| Formula | Symmetry | Functional | Remark | Result |
|---|---|---|---|---|
| In₀.₅Ga₀.₅As₀.₀₆₂₅Sb₀.₉₃₇₅/GaSb heterostructure, pseudomorphic on Si₀.₆₈₇₅Ge₀.₃₁₂₅(001) | - | ML-HSE06 with spin–orbit coupling | this method failed a lab check | conduction-band offset (GaSb minus In₀.₅Ga₀.₅As₀.₀₆₂₅Sb₀.₉₃₇₅) 0.25 eV |
| orthorhombic Zn₂Cr₄Co₅Rh₅ | Pbam | ML-r2SCAN | - | formation enthalpy -0.05 eV atom⁻¹ |
| a-B₄₃Mo₃₆W₇Si₁₄ | - | ML-r2SCAN | a learned potential made the glass; the modulus is about 15% above a fully relaxed glass's | tensile modulus 254 GPa |
| trigonal RuTa₂O₇ | P3̄ | ML-PBEsol+U | - | high-frequency dielectric constant 8.3 |